Estimates, from a fitted model

For each compound: ML-estimated formation enthalpy [eV/atom]; ML-estimated Debye temperature Θ_D [kelvin]
GaIO₄ | -1.07 280
Sn₂Li | -0.25 210
MnZr | -0.22 330
Ti₁.₀₇Cr₁.₉₃ (space group Fd3̄m) | -0.01 510
Bi₅PO₁₀ | -1.56 240
Ga₀.₈₇Bi₀.₁₃ | -0.02 210
SrBr₂O₆ | -0.82 260
Sc₂Na | 0.02 300
lithium tetrachloroaurate(III) | -0.92 150
Au₂SnNiBaF₁₄ | -2.12 200
Mn₄Sr₃O₁₇ | -1.77 310
Ag₈GeO₆ | -0.51 200
Ag₂PIn (space group Fm3̄m) | -0.10 180
TiCu₂O₄ | -1.87 450
Na₀.₇CoS₀.₂O₁.₈ (space group P6₃/mmc) | -1.59 400
Fe₂La | 0.00 220
RhTa₃ (space group Pm3̄n) | -0.34 330
NH₄VS₂O₈ | -1.30 360
BeGa₂O₄ | -2.52 670
TaZr₃N₇ (space group Cmcm) | -1.44 560
ferric iodide | -0.30 120
LaLiO₂ | -3.13 410
PtLu | -1.18 210
CrCuS4 | -0.53 370
Ni₃Sc | -0.43 410
VTiNi₂ | -0.26 330
HgAs₂F₁₂ | -2.06 180
Sb₃.₅₁Ge₀.₄₉ | -0.01 200
Ca₂O | -2.14 340
SnSb2 | -0.07 200
arsenic(V) chloride | -0.59 150
Ce₅P₃ | -1.31 240